Machine-learning estimates, not calculations

With surrogate HSE06, we obtain for a complex of a Cl_O substitution and a Mn_i interstitial in monoclinic ZrO2 (remark: shallow levels aren't counted) a transition level above valence band (-1/-2) of 5.11 eV.